Learned estimates of DFT results for possibly hypothetical materials

ML-r2SCAN+rVV10 predicts that Fm-3m Ag (111)/Pm-3m SrTiO3 (100) (remark: this method failed a lab check) has a separation work of 0.9 J m⁻². ML-r2SCAN+rVV10 gives P42/mnm MgF2 (100)/P-6m2 GaSe (0001) (remark: this method failed a lab check) a separation work of 0.2 J m⁻². ML-r2SCAN+rVV10 predicts that Fm-3m HoAs (100)/Fm-3m RbF (100), fit 2 (remark: this method failed a lab check) has a separation work of 0.6 J m⁻². ML-r2SCAN+rVV10 gives I41/a ZrGeO4 (001)/Ia-3 Lu2O3 (110) (remark: this method failed a lab check) a separation work of 1.7 J m⁻². ML-r2SCAN+rVV10 gives Fm-3m ScS (100)/I4/mmm Sr4P2O (001), fit 3 (remark: this method failed a lab check) a separation work of 0.6 J m⁻². ML-r2SCAN+rVV10 predicts that Pnma NdGaO3(001) on Pn-3m SiC2N4(111) (remark: this method failed a lab check) has a separation work of 1.4 J m⁻². ML-r2SCAN+rVV10 predicts that P21/c As2Se3 (010)/R-3m BaGeF6 (11-20) (remark: this method failed a lab check) has a separation work of 0.2 J m⁻². ML-r2SCAN+rVV10 predicts that Cmcm Zr3AlN (010)/Pbcm TlF (001), fit 2 (remark: this method failed a lab check) has a separation work of 1.9 J m⁻². ML-r2SCAN+rVV10 predicts that Fm-3m Cu (111)/P-3m1 Ge2As2Te5 (0001) (remark: this method failed a lab check) has a separation work of 1.1 J m⁻². ML-r2SCAN+rVV10 gives P63/mmc Na3P (0001)/P-6m2 ZrTe (10-11), fit 2 (remark: this method failed a lab check) a separation work of 1.1 J m⁻². ML-r2SCAN+rVV10 gives Im-3m Ta(110) on P-3m1 PtS2(0001) (remark: this method failed a lab check) a separation work of 3.0 J m⁻². ML-r2SCAN+rVV10 predicts that P4/nmm SrHBr (001)/I-42d AgAlSe2 (101) (remark: this method failed a lab check) has a separation work of 0.2 J m⁻². ML-r2SCAN+rVV10 gives P63/mmc InSe(0001) on P3121 AlAsO4(10-12), fit 2 (remark: this method failed a lab check) a separation work of 0.4 J m⁻². ML-r2SCAN+rVV10 predicts that Pm-3m ScF3 (110)/P63/mmc SrCuAs (11-20), fit 3 (remark: this method failed a lab check) has a separation work of 1.1 J m⁻². ML-r2SCAN+rVV10 predicts that Pm-3m FeCo (110)/Cccm SrGa2Te4 (010) (remark: this method failed a lab check) has a separation work of 1.1 J m⁻². ML-r2SCAN+rVV10 gives Fd-3m YNi2(111) on P3221 SiO2(01-11) (remark: this method failed a lab check) a separation work of 2.9 J m⁻². ML-r2SCAN+rVV10 predicts that P63/mmc Cr2AlC(10-10) on P63/mmc MoTe2(0001), fit 2 (remark: this method failed a lab check) has a separation work of 0.6 J m⁻². ML-r2SCAN+rVV10 predicts that Fm-3m VH2 (111)/I4/mmm Sr3Ti2O7 (001) (remark: this method failed a lab check) has a separation work of 0.7 J m⁻². ML-r2SCAN+rVV10 gives Ia-3 AgSbF6 (110)/I4/mmm Sr2TiO4 (001), fit 2 (remark: this method failed a lab check) a separation work of 0.9 J m⁻². ML-r2SCAN+rVV10 predicts that Fm-3m BaO (100)/P63/mmc Ti2InN (0001) (remark: this method failed a lab check) has a separation work of 1.8 J m⁻². ML-r2SCAN+rVV10 predicts that Pm-3m RbCaF3(100) on Pn-3m SiC2N4(100) (remark: this method failed a lab check) has a separation work of 0.8 J m⁻². ML-r2SCAN+rVV10 gives P6/mmm YbSi2 (11-20)/F-43m ZnTe (110), fit 2 (remark: this method failed a lab check) a separation work of 0.7 J m⁻². ML-r2SCAN+rVV10 gives Pm-3m Cu3Au (100)/I4/mmm La2O2Te (101) (remark: this method failed a lab check) a separation work of 1.1 J m⁻². ML-r2SCAN+rVV10 predicts that R-3m LiPb (10-11)/Fm-3m Cu (110), fit 4 (remark: this method failed a lab check) has a separation work of 1.9 J m⁻². ML-r2SCAN+rVV10 predicts that P4/mmm TaRu (101)/Fd-3m Si (100) (remark: this method failed a lab check) has a separation work of 3.5 J m⁻². ML-r2SCAN+rVV10 predicts that Im-3m Nb (100)/R-3m CaGa2As2 (10-14) (remark: this method failed a lab check) has a separation work of 2.4 J m⁻². ML-r2SCAN+rVV10 gives Pm-3m YMg (100)/Fd-3m Co3O4 (100) (remark: this method failed a lab check) a separation work of 5.9 J m⁻². ML-r2SCAN+rVV10 gives I41/amd ZrSiO4 (100)/I41/amd YVO4 (100) (remark: this method failed a lab check) a separation work of 1.9 J m⁻². ML-r2SCAN+rVV10 predicts that P-3m1 Ho2O2Se (0001)/P6222 NbGe2 (0001) (remark: this method failed a lab check) has a separation work of 1.5 J m⁻². ML-r2SCAN+rVV10 predicts that Fm-3m Na2Te(110) on R-3m CdCN2(01-12) (remark: this method failed a lab check) has a separation work of 0.5 J m⁻². ML-r2SCAN+rVV10 gives Cmcm YGe (001)/C2/m CuAl (001) (remark: this method failed a lab check) a separation work of 2.3 J m⁻². ML-r2SCAN+rVV10 predicts that Fm-3m ScS (100)/P6/mmm MgB2 (10-11) (remark: this method failed a lab check) has a separation work of 1.3 J m⁻².